Estimated by a model fitted to DFT

1. Sr(001)/C49-structured HfSi$_2$(111) interface: ML-estimated r²SCAN+rVV10 (remark: this method has passed no lab check, and failed one on pairs that react) separation work 1.8 J/m²